Neural-network predictions for possibly hypothetical materials.

1. amorphous Sc71Ga29 oxide: ML-r2SCAN with HSE06's shift (remark: a learned potential made the glass; this method failed a lab check) predicted Tauc gap 5.2 eV
2. amorphous La23.5Hf15O53.4N8: ML-r2SCAN with HSE06's shift (remark: a learned potential made the glass; this method failed a lab check) predicted Tauc gap 3.9 eV
3. amorphous Y29.8Zr16.7O4.3N49.2: ML-r2SCAN with HSE06's shift (remark: a learned potential made the glass; this method failed a lab check) predicted Tauc gap 2.7 eV
4. amorphous Ag39S61: ML-r2SCAN with HSE06's shift (remark: a learned potential made the glass; this method failed a lab check) predicted Tauc gap 1.2 eV
5. amorphous Ga50Zr50 oxide: ML-r2SCAN with HSE06's shift (remark: a learned potential made the glass; this method failed a lab check) predicted Tauc gap 5.0 eV
6. amorphous Ge-Se-Sb-Te (18 at.% Se, 13 at.% Sb and 9 at.% Te, balance Ge): ML-r2SCAN with HSE06's shift (remark: a learned potential made the glass; this method failed a lab check) predicted Tauc gap 0.4 eV
7. amorphous Y-Si-O (cation ratio Y:Si = 97:3): ML-r2SCAN with HSE06's shift (remark: a learned potential made the glass; this method failed a lab check) predicted Tauc gap 5.2 eV
8. amorphous Si59B41 oxynitride with 43% N: ML-r2SCAN with HSE06's shift (remark: a learned potential made the glass; this method failed a lab check) predicted Tauc gap 5.2 eV
9. amorphous Hf17.8Si17.8O50.2N14.1: ML-r2SCAN with HSE06's shift (remark: a learned potential made the glass; this method failed a lab check) predicted Tauc gap 4.5 eV
10. amorphous Hf74La14Sc12 oxide: ML-r2SCAN with HSE06's shift (remark: a learned potential made the glass; this method failed a lab check) predicted Tauc gap 5.5 eV
11. amorphous Al22.3Hf16.8O48.7N12.2: ML-r2SCAN with HSE06's shift (remark: a learned potential made the glass; this method failed a lab check) predicted Tauc gap 4.4 eV
12. amorphous La80Zn15Ge5 oxide: ML-r2SCAN with HSE06's shift (remark: a learned potential made the glass; this method failed a lab check) predicted Tauc gap 4.7 eV